a-Mg₀.₆Zr₀.₄O₁.₄/monolayer WS₂ interface / ML-r2SCAN with hybrid band edges (remark: a learned potential made the glass; this method failed a lab check) / electron barrier: 2.57 eV